Surrogate-model predictions

Task: estimate the ML-predicted r2SCAN result for K_Si bound to a nearest-neighbour Si vacancy carrying total charge +1 in SiC (space group F-43m) (3C).
Answer: migration enthalpy 5.21 eV